Mg2BN2F (space group P-6m2), B_i center | ML-HSE06 (remark: further charges may be stable) | transition level above valence band (+1/0): 2.8 eV
BaLu2O4 (space group Pnma), F_O center | ML-HSE06 (remark: further charges may be stable) | transition level above valence band (+1/0): 4.8 eV
TcSeS (space group F-43m), interstitial Li | ML-HSE06 (remark: further charges may be stable) | transition level above valence band (+1/0): 0.9 eV
elemental sulfur (space group P3121), H_i center | ML-r2SCAN+rVV10 with HSE06 band edges (remark: further charges may be stable) | transition level above valence band (+1/0): 0.9 eV
CdZnO2 (space group P3m1), Sb_O center | ML-HSE06 (remark: further charges may be stable) | transition level above valence band (+1/0): 1.2 eV
NaCaAs (space group P-62m), Mg on Na's site | ML-HSE06 (remark: further charges may be stable) | transition level above valence band (+1/0): 1.6 eV
Al4In3Ga2N9 (space group Pna21), interstitial In | ML-r2SCAN with HSE06 band edges (remark: further charges may be stable) | transition level above valence band (+1/0): 2.9 eV
Na3SF (space group Pnma), Vac_Na center | ML-r2SCAN with HSE06 band edges (remark: further charges may be stable) | transition level above valence band (+1/0): 0.4 eV
AgCuZnSiBr4 (space group I-4), Zn_Cu center | ML-HSE06 (remark: further charges may be stable) | transition level above valence band (+1/0): 1.8 eV
Mg3Mo2O9 (space group P21/m), Mo_Mg center | ML-r2SCAN with HSE06 band edges (remark: further charges may be stable) | transition level above valence band (+1/0): 4.3 eV
LuY3O6 (space group C2), Zr on Y's site | ML-DD-RSH-CAM (remark: further charges may be stable) | transition level above valence band (+1/0): 6.1 eV
Sr2In2O5 (space group C2/m), F on O's site | ML-r2SCAN with HSE06 band edges (remark: further charges may be stable) | transition level above valence band (+1/0): 3.0 eV
InGa3N4 (space group P3m1), C_N center | ML-HSE06 (remark: further charges may be stable) | transition level above valence band (+1/0): 0.1 eV
RuP3 (space group P-1), O on P's site | ML-r2SCAN with HSE06 band edges (remark: further charges may be stable) | transition level above valence band (+1/0): 1.2 eV
anti-K2NiF4-type Ca4Bi2O, F_O center | ML-DD-RSH-CAM (remark: further charges may be stable) | transition level above valence band (+1/0): 1.5 eV
Sr2CdO2Cl2 (space group C2/m), Cd_i center | ML-r2SCAN with HSE06 band edges (remark: further charges may be stable) | transition level above valence band (+1/0): 3.3 eV
RbSb2Se4 (space group P-1), Cl_Se center | ML-r2SCAN+rVV10 with HSE06 band edges (remark: further charges may be stable) | transition level above valence band (+1/0): 1.2 eV
MgZn7O8 (space group P3m1), Al on Mg's site | ML-r2SCAN with HSE06 band edges (remark: further charges may be stable) | transition level above valence band (+1/0): 2.8 eV
double perovskite tricalcium tellurate, Li_Ca center | ML-HSE06 (remark: further charges may be stable) | transition level above valence band (+1/0): 0.5 eV
Na3SbS4 (space group I-43m), interstitial S | ML-HSE06 (remark: further charges may be stable) | transition level above valence band (+1/0): 0.7 eV
BaAcTe2O7 (space group Ama2), Te vacancy | ML-r2SCAN with HSE06 band edges (remark: further charges may be stable) | transition level above valence band (+1/0): 1.1 eV
Ba2Sr2Ag2SnS6 (space group Cm), Gd_Sr center | ML-HSE06 (remark: further charges may be stable; 4f levels left out) | transition level above valence band (+1/0): 1.9 eV
Ag2In2SeS3 (space group C2), O_S center | ML-HSE06 (remark: further charges may be stable) | transition level above valence band (+1/0): 0.0 eV
zinc antimonate (space group P42/mnm), Pr_Zn center | ML-r2SCAN with HSE06 band edges (remark: further charges may be stable; 4f levels left out) | transition level above valence band (+1/0): 2.7 eV